Estimated by a model fitted to DFT

ML-predicted r²SCAN+rVV10 run on film of CrO2(100) on ScSb(100) finished: work of separation = 1.8 J/m2
ML-predicted r²SCAN+rVV10 run on P212121 BeO2H2(001) on I-4 BPO4(100) finished: work of separation = 0.6 J/m2
ML-predicted r²SCAN+rVV10 run on Fm-3m LiI(110) on P42/mnm MnF2(100) finished: work of separation = 0.5 J/m2
ML-predicted r²SCAN+rVV10 run on film of MoB(001) on NaH(100) (remark: this method failed a lab check: work of separation) finished: work of separation = 0.9 J/m2
ML-predicted r²SCAN+rVV10 run on film of ThO2(111) on SrMg2As2(10-11) finished: work of separation = 0.7 J/m2
ML-predicted r²SCAN+rVV10 run on film of Ga(001) on Ti(10-11) finished: work of separation = 3.5 J/m2
ML-predicted r²SCAN+rVV10 run on film of NbSi2(0001) on Ag2BaGeS4(110) (remark: this method failed a lab check: work of separation) finished: work of separation = 1.3 J/m2
ML-predicted r²SCAN+rVV10 run on film of NdZn(111) on Pt2Si3(0001) finished: work of separation = 2.9 J/m2